Estimated by a model fitted to DFT

- hexagonal LaZn5(0001) with a tetragonal CuAu(110) overlayer: ML-predicted r2SCAN+rVV10 work of separation 2.91 J/m²
- cubic ZrRh3(100) with a cubic HfRu(100) overlayer: ML-predicted r2SCAN+rVV10 work of separation 5.73 J/m²
- Fm-3m Pt(110) on Pm-3m Pd3Sn(111): ML-predicted r2SCAN+rVV10 work of separation 3.3 J/m²
- cubic SrO(100) with a monoclinic Ir4Si5(001) overlayer: ML-predicted r2SCAN+rVV10 (remark: this method failed a lab check: work of separation) work of separation 1.76 J/m²
- rhombohedral BaTiO3(11-20) with an orthorhombic ScAlN2(110) [wurtzite (10-10)] overlayer: ML-predicted r2SCAN+rVV10 work of separation 1.53 J/m²
- P4/nmm BiOI(001) on I4/mcm Ba3TiS5(001): ML-predicted r2SCAN+rVV10 work of separation 0.35 J/m²
- fcc Pt(110) with a cubic SrTl(111) overlayer: ML-predicted r2SCAN+rVV10 work of separation 3.19 J/m²
- trigonal La2O3(01-11) with an orthorhombic LaRh(001) overlayer: ML-predicted r2SCAN+rVV10 (remark: this method failed a lab check: work of separation) work of separation 1.1 J/m²
- orthorhombic SrCaSi(100) with an orthorhombic CsCuO(010) overlayer: ML-predicted r2SCAN+rVV10 work of separation 0.88 J/m²
- orthorhombic CaBr2(100) with a cubic BaSe(100) overlayer: ML-predicted r2SCAN+rVV10 work of separation 0.19 J/m²
- rhombohedral Sb(0001) with an orthorhombic NiSi(111) overlayer: ML-predicted r2SCAN+rVV10 work of separation 1.44 J/m²
- cubic Yb(110) with a perovskite Ti3AlC(100) overlayer: ML-predicted r2SCAN+rVV10 work of separation 1.73 J/m²
- NiAl(110) on SiO2(100) (rutile structure): ML-predicted r2SCAN+rVV10 (remark: this method failed a lab check: a work of adhesion's change between two substrates) work of separation 0.28 J/m²
- orthorhombic AgCuS(010) with an anti-ThCr2Si2-type Gd2BiO2(001) overlayer: ML-predicted r2SCAN+rVV10 (remark: this method failed a lab check: work of separation) work of separation 2.12 J/m²
- half-Heusler HoNiSb(110) with a hexagonal Y5Ge3(10-10) overlayer: ML-predicted r2SCAN+rVV10 (remark: this method failed a lab check: work of separation) work of separation 2.26 J/m²
- Fm-3m KCl(110) on P21/c As2Se3(010): ML-predicted r2SCAN+rVV10 work of separation 0.26 J/m²